{"formula": "Ta₂O₅-TiO₂-Nb₂O₅-ZrO₂ glass (molar ratio 29.7:36.2:15.2:18.8)", "xc": "ML-r²SCAN", "remark": "a learned potential made the glass", "DC dielectric constant": 22.4}
{"formula": "SnO₂-Ga₂O₃-MgO glass (molar ratio 64.6:22:13.4)", "xc": "ML-r²SCAN", "remark": "a learned potential made the glass", "DC dielectric constant": 13.4}
{"formula": "amorphous Sr91Sc9 oxynitride with 12% N", "xc": "ML-r²SCAN", "remark": "a learned potential made the glass", "DC dielectric constant": 14.9}
{"formula": "TiO₂-doped ZrO₂ glass (8 mol% TiO₂)", "xc": "ML-r²SCAN", "remark": "a learned potential made the glass", "DC dielectric constant": 24.4}
{"formula": "Se₇₄W₁₇Te₉ glass", "xc": "ML-r²SCAN", "remark": "a learned potential made the glass", "DC dielectric constant": 11.9}
{"formula": "amorphous Hf58Ti25Y10Si7 oxide", "xc": "ML-r²SCAN", "remark": "a learned potential made the glass", "DC dielectric constant": 19.6}
{"formula": "amorphous Pt50Bi29Si21 oxynitride with 16% N", "xc": "ML-r²SCAN", "remark": "a learned potential made the glass", "DC dielectric constant": 17.5}
{"formula": "Ta₂O₅-HfO₂-La₂O₃ glass (molar ratio 57.5:33.3:9.2)", "xc": "ML-r²SCAN", "remark": "a learned potential made the glass", "DC dielectric constant": 19.1}